Predictions of a model fitted to DFT:

When yttrium hopping between interstitial positions in WY₂O₆ [P2₁2₁2₁, No. 19] (ion charge: 3, path: the easiest) is calculated with ML-HSE06 on a learned potential's paths, the barrier height for migration is 0.90 eV.